Surrogate-model predictions

[ML-estimated HSE06] HfZrO4 (Pc), B on Hf's site next to Hf on Zr's site, an ordered alloy: pair binding energy (positive = bound) for (B_Hf–Hf_Zr)¹⁺ formed from B_Hf¹⁺ + Hf_Zr⁰ = 0.3 eV
[ML-HSE06] baddeleyite-type HfO₂, P_Hf-Sn_Hf pair: pair binding energy (positive = bound) for Fermi level at the host's own trapped hole's level = 0.22 eV
[ML-estimated HSE06] 4H-SiC, Cd_C-Pt_C pair: pair binding energy (positive = bound) for (Cd_C–Pt_C)²⁺ formed from Cd_C¹⁺ + Pt_C¹⁺ = 1.61 eV
[ML-predicted HSE06] Si-I, Pt_Si-Coᵢ pair: pair binding energy (positive = bound) for (Pt_Si–Coᵢ)⁰ formed from Pt_Si¹⁻ + Coᵢ¹⁺ = 0.99 eV
[ML-estimated HSE06] cubic GaAs, B_Ga-Nb_Ga pair: pair binding energy (positive = bound) for (B_Ga–Nb_Ga)⁰ formed from B_Ga⁰ + Nb_Ga⁰ = 0.07 eV
[ML-HSE06] bixbyite In2O3 (Ia-3), Y on In's site next to interstitial Be: pair binding energy (positive = bound) for (Y_In–Beᵢ)²⁺ formed from Y_In⁰ + Beᵢ²⁺ = 0.12 eV
[ML-predicted HSE06] β-Ga₂O₃, Cl_O-Cuᵢ pair: pair binding energy (positive = bound) for neutral defects = 0.77 eV
[ML-predicted HSE06] rhombohedral LaAlO₃, Be_Al-Be_La pair: pair binding energy (positive = bound) for (Be_Al–Be_La)⁰ formed from Be_Al⁰ + Be_La⁰ = 0.84 eV
[ML-HSE06] tetragonal SrTiO₃ (#140), As_Ti-N_O pair: pair binding energy (positive = bound) for (As_Ti–N_O)⁸⁺ formed from As_Ti¹⁺ + N_O⁷⁺ = 0.19 eV
[ML-predicted HSE06] 2H-MoS₂, Cu_Mo-Se_S pair: pair binding energy (positive = bound) for neutral defects = 0.13 eV
[ML-HSE06] monoclinic ZrO₂, N_O-v_Zr pair: pair binding energy (positive = bound) for (N_O–v_Zr)³⁻ formed from N_O¹⁻ + v_Zr²⁻ = 1.44 eV
[surrogate HSE06] alpha-quartz SiO2 (P3221), Be on Si's site next to Zr on Si's site: pair binding energy (positive = bound) for Fermi level at the valence band maximum = 0.9 eV
[surrogate HSE06] zinc-blende AlAs (F-43m), Cu on Al's site next to interstitial H: pair binding energy (positive = bound) for Fermi level at the conduction band minimum = -0.7 eV
[ML-HSE06] cubic ZnS, Ba_Zn-v_S pair: pair binding energy (positive = bound) for (Ba_Zn–v_S)²⁻ formed from Ba_Zn⁰ + v_S²⁻ = 1.19 eV
[surrogate HSE06] θ-Al2O3 (C2/m), In on Al's site next to N on O's site: pair binding energy (positive = bound) for (In_Al–N_O)¹⁺ formed from In_Al⁰ + N_O¹⁺ = 0.06 eV
[ML-estimated HSE06] CuAu-I ordered In₀.₅Ga₀.₅As, Na_Ga-v_In pair, long-range-ordered alloy: pair binding energy (positive = bound) for (Na_Ga–v_In)¹⁻ formed from Na_Ga⁰ + v_In¹⁻ = 1.2 eV